# ML estimates (not first-principles results)

With ML-r2SCAN, we obtain for a Ba₂CaBiO₄F(211) slab [P4/mbm] a surface energy of 0.57 J/m2.

Calculations on a Sc₆BP₂(011) slab [P2₁/c] with ML-PBEsol yield a surface energy of 1.41 J/m2.